Properties predicted by machine learning (not simulated directly)

When Mg₂HfSnO₆ [R3] is calculated with ML-r²SCAN+U, the conduction-band effective mass is 0.43 m₀. When KGa₂AgO₄ [P-3m1] is calculated with ML-r²SCAN, without spin-orbit coupling, over all directions, the conduction-band effective mass is 0.40 m₀. When KNaP3 [Fmmm] is calculated with ML-HSE06 with spin-orbit coupling where it matters, over all directions, the conduction-band effective mass is 0.48 m₀. When CrSnF7 [P21/c] is calculated with ML-r²SCAN+U, the conduction-band effective mass is 2.10 m₀.